Estimates, from a fitted model

Each compound, then its ML-estimated formation enthalpy [eV/atom]
Si0.95Ge0.05H1.5 is 0.06
Pd3N is 0.08
Be3P2 (space group P42/nmc) is -0.49
Y2Ge9O12 is -1.93
V2PbS6 is -0.72
Tl3AgO2 is -0.52
AgPO2F2 is -2.11
MnAs2 (space group P21/c) is -0.27
Cs3Cu20S13 is -0.45
BaCoO is -1.65
Bi6Ge0.8Si0.2S5 (space group #12) is -0.29
Rb7Ge3BrO2F20 is -2.63
DyBrO4 is -1.51
SrAlSiO4F is -3.55
PPd is -0.49
Na3DyBr6 is -1.97
LaRh is -0.71
Ti3Pt0.14Au0.86 is -0.39
NaMn2I5 is -0.93
Sb25GaO39 is -1.47
Ni3S is -0.30
GeO is -1.41
IPO4 is -1.50
MnC4O4 (space group #14) is -0.89
Ir0.7Cr0.3O2 is -1.18
LuCo is -0.27
Mn2Cl5 (space group #15) is -1.39
Ba3P2 is -1.18
B3.9687Si0.2533C is -0.10
TeSe2 is -0.03
Ce2P (space group #187) is -1.13